Rough figures, taken from calculations and perturbed at random

{"formula": "monoclinic HfO2", "case": "single O vacancy directly beside a vacant O site", "xc": "approximate HSE06", "thermodynamic charge transition level (-1/-2) from the valence band [eV]": 5.23}
{"formula": "cubic BN", "case": "Mg on B's site next to a vacancy of N", "xc": "approximate HSE06", "ε(+1/0) − E_V [eV]": 1.27}